# Approximate values from a learned model for materials that may not exist (not first-principles results)

Crystal, Method, Remark, VBO (first layer relative to the second layer) [eV]
junction between Cd0.5625Hg0.4375Se and Ga0.0625Al0.9375Sb on a (110) InP substrate, ML-HSE06 + spin-orbit coupling, this method failed a lab check, -0.9
GaAs0.625P0.375/AlAs0.875Sb0.125 on AlAs0.125P0.875(001), ML-HSE06 + spin-orbit coupling, this method failed a lab check, 0.1
junction between In0.9375Al0.0625As0.75Sb0.25 and In0.9375Al0.0625As0.8125Sb0.1875 on a (001) InAs substrate, ML-HSE06 + spin-orbit coupling, this method failed a lab check, 0.1
junction between Ge0.625Si0.375 and Ge0.125Si0.875 on a (110) Ge substrate, ML-HSE06 + spin-orbit coupling, this method failed a lab check, 0.3